Crystal	Space group	Case	Method	Mean in-plane tensile surface stress [N/m]
Fe7 Mn8 Pd6 Si3	R-3m	(0001) surface plane	ML-r2SCAN	1.29